ML estimates for materials that may not exist (not calculations).

| Formula | Symmetry | Functional | Static dielectric constant |
|---|---|---|---|
| Tl4Sc3LaO12 | P-1, No. 2 | ML-DFT-r2SCAN | 30.6 |
| Cu3DyCs2S10 | P212121, No. 19 | ML-DFT-PBEsol | 9.6 |
| CsCa(CO3)F | P-1 | ML-r²SCAN0 | 6.52 |
| Cd3Te2Br2 | I213, No. 199 | ML-r²SCAN and r²SCAN+rVV10 | 11.6 |
| Al2Te3 | R-3c, No. 167 | ML-DFT-HSE06 | 19.8 |
| CsPbSb | P3m1 | ML-DFT-r2SCAN | 17.8 |
| Y2Dy2SiGeO10 | P2, No. 3 | ML-DFT-r2SCAN | 13.5 |
| Mg2NiWO6 | R3 | ML-r²SCAN+U, with HSE06's ε∞ | 15.2 |
| Zn3Cu6Sb4S12 | R3, No. 146 | ML-DFT-r2SCAN | 14.1 |
| V6Mg4Ca5S24 | I4122, No. 98 | ML-DFT-HSE06 | 11.3 |
| LiCaRuO4H | P21, No. 4 | ML-DFT-r2SCAN | 13.1 |
| AgSc7YK21F46 | P312, No. 149 | ML-DFT-r2SCAN | 7.4 |
| V7PdCa12O32 | P1, No. 1 | ML-DFT-r2SCAN | 13.1 |
| LuK2F5 | C2/m, No. 12 | ML-r²SCAN+U and HSE06 | 6.8 |
| InNa3N2 | Ia-3, No. 206 | ML-DFT-r2SCAN | 11.2 |
| MgZnCd2Cu8Sn4O16 | C2 | ML-DFT-r2SCAN | 9.8 |